{"formula": "CaWN2", "sg": "P63mc", "case": "(0001) surface", "xc": "ML-r2SCAN+rVV10", "work function [eV]": 3.31}
{"formula": "RbTiO3", "sg": "C2/m", "case": "(20-1) surface", "xc": "an ML model of the study of adsorption in HSE06+D4 (starting from r2SCAN's structures)", "adsorption energy of H by HSE06+D4 [eV]": -0.61}
{"formula": "monoclinic CsTlIn₂Te₃", "sg": "C2/m, monoclinic", "case": "temperature: 300", "xc": "ML-r2SCAN+rVV10", "mean lattice thermal conductivity with one isotope of each element at 300 K by the Boltzmann equation in r2SCAN [W/(m K)]": 0.36}
{"formula": "rhombohedral Ba₆Ni₅O₁₅", "sg": "R32, rhombohedral", "xc": "ML-r2SCAN+U", "remark": "without LO-TO splitting", "highest zone-center phonon [cm-1]": 666}
{"formula": "orthorhombic ordered K₀.₇₅Li₀.₂₅GaO₂", "sg": "Pca2₁, orthorhombic", "case": "temperature: 300", "xc": "ML-DFT-r2SCAN", "mean lattice thermal conductivity with one isotope of each element at 300 K by the Boltzmann equation in r2SCAN [W/(m K)]": 1.15}
{"formula": "CaLa2Mn3O9", "sg": "P-3c1", "case": "neutral O vacancy, O-rich", "xc": "ML-r2SCAN+U", "formation energy [eV]": 3.36}
{"formula": "non-crystalline Se₂₈Ge₂₆In₂₃Sb₂₃", "xc": "ML-r2SCAN+rVV10", "remark": "a learned potential made the glass", "Young's modulus [GPa]": 39.8}
{"formula": "tetragonal CdZnTe₂ (001) [zincblende (100)]/tetragonal BaO₂ (001) stack", "xc": "ML-r2SCAN+rVV10 with HSE06 band edges", "valence offset (film less substrate) [eV]": 1.56}